Crystal & Space group & Theory & Result \\
\hline
MoNa$_{4}$Se$_{5}$ (11$\bar{2}$) & P1, No. 1 & ML-r2SCAN+rVV10 & surface energy γ 0.3 J m⁻² \\
P63/mmc InSe(0001) on I41/a CaMoO4(001), fit 2 & - & ML-r2SCAN+rVV10 with HSE06 band edges & band offset VBM(film) − VBM(substrate) 2.8 eV \\